Approximate values: calculated results with some random noise added.

Method: approximate HSE; property: E$_{bind}$ (neutral pair from neutral constituents, energy cost of separating the pair); structure: the Sn–vacancy complex (SnIn–VO) in monoclinic InGaZnO$_{4}$ (P2/m, chemically ordered alloy); value: about 0.1 eV.
In approximate r²SCAN+rVV10, the interfacial work of separation associated with SiO$_{2}$(101) (P4$_{3}$2$_{1}$2) with a hexagonal Ho(10-10) overlayer (remark: this method failed a lab check: work of separation) is 3.0 J/m2.
We report the approximate HSE E(0/2-) - E$_{VBM}$ for the Al–P complex (AlSi–PSi) in zircon (ZrSiO$_{4}$) as about 5.38 eV.
For the junction formed by a layer of Ge on (110)-oriented Si, the approximate HSE CBO (Ge relative to Si) is about -0.13 eV.
Density functional theory with approximate r²SCAN puts the bulk-to-interface segregation energy ΔE$_{seg}$ (GaN bulk reference) for B replacing Al or Ga at the interface of Al$_{0.25}$Ga$_{0.75}$N grown on GaN(0001) (0.71×10¹⁴ cm⁻²) at -0.01 eV.
Result for vacancy-mediated Zn diffusion on the Ru sublattice in hexagonal Ru (P6$_{3}$/mmc, hcp), approximate r²SCAN level, vacancy formation energy E$_{f}$: about 2.87 eV.
At the approximate HSE level, the E$_{bind}$ (neutral pair from neutral constituents, energy cost of separating the pair) for a sulfur divacancy (VS–VS) in tungstenite (WS$_{2}$) (P6$_{3}$/mmc) is 0.4 eV.
The approximate r²SCAN (VASP, on a learned potential's structure, coarse mesh) value of the energy of segregation per defect for a Σ11(113) grain boundary in Rh with substitutional S at the loose site is -1.00 eV.
Modelling the C–vacancy complex (CO–VO) in monoclinic ZrO$_{2}$ with approximate r²SCAN, one finds that the lowest total energy found for defects 4.64 Å apart minus that of the nearest pair in the 0 charge state is about 0.70 eV.
For a Σ5(310) boundary in molybdenum with C in interstice 1, O in interstice 3 and another C replacing the tightly packed host atom, the approximate r²SCAN energy of segregation per defect is -1.81 eV.
Our approximate r²SCAN estimate of the E$_{bind}$ (Fe$_\text{Ga}$[0] + N$_\text{i}$[+] -> (Fe$_\text{Ga}$-N$_\text{i}$)[+], energy cost of separating the pair) for the Fe–N complex (Fe$_\text{Ga}$–N$_\text{i}$) in wurtzite GaN is about 0.54 eV.
The approximate r²SCAN+rVV10 with HSE06 band edges number for the VBO (CaTe relative to ZrO$_{2}$) of Fm-3m CaTe(100) on P42/nmc ZrO2(001) is about 3.9 eV.
